compound & symmetry & method & hole effective mass m$_h$* [m₀] \\
\hline
NaFeAu2O6 & C2/c & ML-r²SCAN+U & 5.4 \\
CsSbF$_6$ & C2/m, No. 12 & ML-r2SCAN & 16.0 \\
Cs$_2$Ag$_2$ZnBi$_2$ & C2/m, No. 12 & ML-r2SCAN & 0.86 \\
ZnZrF$_6$ & R$\bar{3}$, No. 148 & ML-r2SCAN & 2.97 \\
CeThO$_4$ & P4/mmm, No. 123 & ML-r2SCAN & 1.36 \\
N12H12BrPS & C2/c & ML-r²SCAN+rVV10 & 11.4 \\
Sr$_2$SmNbCoCuO$_8$ & P1, No. 1 & ML-r2SCAN & 1.53 \\
Zn$_2$TiSiAs$_4$ & I$\bar{4}$, No. 82 & ML-r²SCAN+rVV10 & 0.61 \\
Sr4P2Se & Fd-3m & ML-r²SCAN+rVV10 & 4.5 \\
Sb$_3$NS$_6$ & Cmc2$_1$, No. 36 & ML-r²SCAN+rVV10 & 1.74 \\
K3MnH8 & I-42m & ML-r2SCAN & 15.4 \\
P$_4$H$_8$Cl$_2$N$_4$ & P2$_1$/c, No. 14 & ML-r²SCAN+rVV10 & 3.01 \\
Cs$_2$TiP$_4$O$_{13}$ & P$\bar{1}$, No. 2 & ML-r2SCAN & 15.6 \\
KLa(NH2)4 & C2/c & ML-r2SCAN & 5.0 \\
K$_4$Sr$_2$SnP$_4$ & Cc, No. 9 & ML-r²SCAN+rVV10 & 2.01 \\
Bi$_2$GaZrVO$_9$ & Cm, No. 8 & ML-r²SCAN+rVV10 & 1.98 \\